| Crystal | Space group | Case | Method | Remark | Result |
|---|---|---|---|---|---|
| HfSnO4 | #65 | carbon-on-oxygen substitution | ML-r2SCAN with HSE06 band edges | further charges may be stable | trap level E_t − E_v (-/0) 2.9 eV |
| Mo3Si–β-Ga2O3 (010) interface | - | - | ML-r2SCAN with HSE06 band edges | this method failed a lab check | n-type Schottky barrier 0.4 eV |
| β-(Al0.375Ga0.625)2O3/β-Al0.25In0.25Ga1.5O3 heterostructure, coherently strained to (010)-oriented β-Ga2O3 | - | - | an ML model of a dielectric-dependent hybrid+SOC | this method failed a lab check | CBO (β-Al0.25In0.25Ga1.5O3 relative to β-Al0.75Ga1.25O3) -0.8 eV |
| Si3GeC2N4 | #44 | (010) slab, from the bulk band edges | ML-r2SCAN | - | IP 5.9 eV |
| orthorhombic HfGeTe4 (010) grown on tetragonal CuInS2 (110) | - | - | ML-r2SCAN+rVV10 with HSE06 band edges | - | VBO (HfGeTe4 relative to CuInS2) 0.6 eV |
| SrSiSb | #194 | (21-31) slab | ML-r2SCAN | - | surface formation energy 0.3 J m⁻² |
| tin(II) oxide carbodiimide (Sn2O(CN2)) | #56 | arsenic-on-tin substitution | ML-HSE06 | further charges may be stable | trap level E_t − E_v (-/0) 1.3 eV |
| Si2Br4 | P-1 | (010) surface | ML-r2SCAN+D4 | - | IP 5.9 eV |
| Mg2WO5 | #14 | - | ML-HSE06 | - | electronic contribution to the dielectric constant 3.8 |
| cubic PbSe (100) on cubic Rb2TeCl6 (100) | - | - | ML-r2SCAN+rVV10 | this method failed a lab check | work of separation W_sep 0.2 J m⁻² |
| Nb(110) on YAlO3(100) (orthorhombic perovskite structure) | - | - | ML-r2SCAN+rVV10 with HSE06 band edges | - | n-type Schottky barrier 2.7 eV |
| β-AlIn0.25Ga0.75O3/β-Ga2O3 heterostructure, coherently strained to (−201)-oriented β-AlGaO3 | - | - | an ML model of a dielectric-dependent hybrid+SOC | this method failed a lab check | VBO (β-AlIn0.25Ga0.75O3 relative to β-Ga2O3) 0.0 eV |
| hexagonal InN (11-20) on tetragonal LaCuOSe (100) | - | - | ML-r2SCAN+rVV10 | this method failed a lab check | work of separation W_sep 1.2 J m⁻² |
| Ba3Sr3Sb2As2 | #194 | strontium vacancy, in the growth that favours it most | ML-r2SCAN+rVV10 with HSE06 band edges | further charges may be stable | ΔH_f (E_F = E_VBM + E_g/2) 1.4 eV |
| gold (Au) | #194 | Ge at infinite dilution | ML-r2SCAN | - | heat of solution ΔH_sol from the pure element 0.6 eV |
| La3Au–a-HfO2 interface | - | - | ML-r2SCAN | a learned potential made the glass | unrelaxed work of adhesion 3.1 J m⁻² |